# Values estimated by a neural network for possibly hypothetical materials (not first-principles results)

When a La atom occupying a Ca lattice site in SrCa5O6 (C2/m) is calculated with ML-r2SCAN with HSE06 band edges (remark: further charges may be stable), the (+/0) level relative to the valence band maximum is 5.17 eV.